None of the values below was calculated or measured; each is a machine-learned estimate of what the named method would yield. Some random noise has been added.

We consider the TiPt$_8$/SiGe(110) interface with one Sb atom in place of a host Si atom (remark: an idealized interface), for which the ML-predicted r²SCAN dopant segregation energy (positive if the dopant prefers the semiconductor interior to every interface site) is -1.09 eV.
In ML-predicted r²SCAN, the segregation energy (energy change on moving the dopant from inside the semiconductor to its most stable interface site) associated with substitutional Al on the Si site in the interfacial region of Nb$_4$N$_5$/Si(001) (remark: an idealized interface) is -1.3 eV.
The entry for the Na_i defect at the buried interface of ZrSi-covered Ge(110) (remark: an idealized interface) records the ML-predicted r²SCAN interface segregation energy (lowest-energy interface site minus semiconductor bulk site) as -1.5 eV.
The ML-predicted r²SCAN number for the bulk-to-interface segregation energy of Bi on a host lattice site located at the Si(110)/W boundary (remark: an idealized interface) is -0.9 eV.
The ML-predicted r²SCAN number for the bulk-to-interface segregation energy of substitutional Zn on the Si site at the interface of Si(110) with an overlayer of VN (remark: an idealized interface) is about -1.8 eV.
For the interface segregation energy (referenced to the dopant inside the semiconductor, negative if the best interface site attracts it) for the Sb_Si substitutional defect at the PtSn$_4$/SiGe(110) interface (remark: an idealized interface), the ML-predicted r²SCAN value is -1.2 eV.
For reference, the ML-predicted r²SCAN interface segregation energy for Bi on a host lattice site at the Si(110) face beneath a layer of Ag (fcc) (remark: an idealized interface) is -1.5 eV.
Q: What is the ML-predicted r²SCAN segregation energy for Ga on a host lattice site at the interface of Ni$_2$In$_3$ (relaxed from COD 1538148) on Si(001) (remark: an idealized interface)? A: about -1.05 eV.
This section concerns the VRh/Si(001) interface with the Sb_Si substitutional defect (remark: an idealized interface), whose interface segregation energy (referenced to the dopant inside the semiconductor, negative if the best interface site attracts it) in ML-predicted r²SCAN is -0.55 eV.
With exchange and correlation described by ML-predicted r²SCAN, the interfacial segregation energy (energy at the preferred interface site, taking the semiconductor interior as zero) for Cr at an interstitial site at the interface of Mg (hcp) on Ge(001) (remark: an idealized interface) is -1.7 eV.
The ML-predicted r²SCAN data give the segregation energy (dopant energy at the best interface site minus that inside the semiconductor) for the Zr$_5$Si$_3$ (Mn5Si3 type)/Ge(110) heterointerface hosting one Nb atom in an interstitial position (remark: an idealized interface) as -3.6 eV.
For an interface between Ta$_3$Au and Si(110) containing a single Sb atom replacing Si (remark: an idealized interface), the interfacial segregation energy expected from ML-predicted r²SCAN is -0.95 eV.
We report the ML-predicted r²SCAN best-site segregation energy (interface minus semiconductor interior) for Te occupying one Ge site at the plane of contact between Cr$_3$Ge and Ge(111) (remark: an idealized interface) as about -2.1 eV.
